Pd(111)/monoclinic tungsten trioxide-structured WO₃(1̄01) was studied in ML-r²SCAN+rVV10 with HSE06 band edges, where its barrier height ΦBn equals 0.1 eV.
Within ML-r²SCAN+rVV10 with HSE06 band edges, Ag(001) on NaTaO3(001) (orthorhombic perovskite structure) is found to have a barrier height ΦBn of 0.2 eV.
Within ML-r²SCAN+rVV10 with HSE06 band edges, Pt(111)/bismite-structured Bi₂O₃(1̄01) is found to have a barrier height ΦBn of 2.0 eV.
Within ML-r²SCAN+rVV10 with HSE06 band edges, Rh(111)/orthorhombic perovskite-structured LaScO₃(001) is found to have a barrier height ΦBn of 2.8 eV.
Within ML-r²SCAN+rVV10 with HSE06 band edges, Os(0001)/TiO₂(101) (anatase type) is found to have a barrier height ΦBn of 0.3 eV.
Pt₃Sn(111)/rock salt-structured KBr(001) was studied in ML-r²SCAN+rVV10 with HSE06 band edges, where its barrier height ΦBn equals 3.0 eV.
Within ML-r²SCAN+rVV10 with HSE06 band edges, Mg(0001)/Al₂O₃(011̄2) (corundum type) is found to have a barrier height ΦBn of 3.2 eV.
Within ML-r²SCAN+rVV10 with HSE06 band edges, Mg(0001)/monoclinic tungsten trioxide-structured WO₃(1̄01) is found to have a barrier height ΦBn of -0.1 eV.
Cu(111)/litharge-structured SnO(001) was studied in ML-r²SCAN+rVV10 with HSE06 band edges, where its barrier height ΦBn equals -0.3 eV.
AgMg(110) on PbWO4(101) (scheelite structure) was studied in ML-r²SCAN+rVV10 with HSE06 band edges, where its barrier height ΦBn equals 1.2 eV.
Within ML-r²SCAN+rVV10 with HSE06 band edges, Au(111) on Si-ended La2SiO5(010) (X1 oxyorthosilicate structure) is found to have a barrier height ΦBn of 3.2 eV.
Within ML-r²SCAN+rVV10 with HSE06 band edges, Ir(001) on GaN(10−10) (wurtzite structure) is found to have a barrier height ΦBn of 1.7 eV.
W(110)/calcite-structured CaCO₃(101̄4) was studied in ML-r²SCAN+rVV10 with HSE06 band edges, where its barrier height ΦBn equals 3.2 eV.
NiAl(110) on CaWO4(001) (scheelite structure) was studied in ML-r²SCAN+rVV10 with HSE06 band edges, where its barrier height ΦBn equals 1.1 eV.
Within ML-r²SCAN+rVV10 with HSE06 band edges, Rh(111) on TeO2(101) (paratellurite structure) is found to have a barrier height ΦBn of 1.9 eV.
Within ML-r²SCAN+rVV10 with HSE06 band edges, Sn(100)/Ga₂O₃(010) (β-gallia type) is found to have a barrier height ΦBn of 1.0 eV.
Pt(001)/K-terminated cubic perovskite-structured KMgF₃(001) was studied in ML-r²SCAN+rVV10 with HSE06 band edges, where its barrier height ΦBn equals 6.2 eV.
Ca(001)/BaO-terminated cubic perovskite-structured BaZrO₃(001) was studied in ML-r²SCAN+rVV10 with HSE06 band edges, where its barrier height ΦBn equals 0.2 eV.
Within ML-r²SCAN+rVV10 with HSE06 band edges, Co(0001)/scheelite-structured CaMoO₄(001) is found to have a barrier height ΦBn of 0.7 eV.
Within ML-r²SCAN+rVV10 with HSE06 band edges, Ni(001)/wurtzite-structured AlN(101̄0) is found to have a barrier height ΦBn of 3.2 eV.
Within ML-r²SCAN+rVV10 with HSE06 band edges, Fe(110)/trigonal boria-structured B₂O₃(011̄1) is found to have a barrier height ΦBn of 3.3 eV.
Rh(001)/Si-terminated X1 oxyorthosilicate-structured La₂SiO₅(010) was studied in ML-r²SCAN+rVV10 with HSE06 band edges, where its barrier height ΦBn equals 2.7 eV.
Within ML-r²SCAN+rVV10 with HSE06 band edges, Ir(001)/SnO2-terminated cubic perovskite-structured BaSnO₃(001) is found to have a barrier height ΦBn of 0.4 eV.
Within ML-r²SCAN+rVV10 with HSE06 band edges, CuZn(110)/wurtzite-structured AlN(101̄0) is found to have a barrier height ΦBn of 3.1 eV.